Predictions of a model fitted to DFT for real and hypothetical materials (not calculations):

LaInSbSn (Pmmm) by ML-r2SCAN -> rms Fermi velocity 9.2 ×10⁵ m/s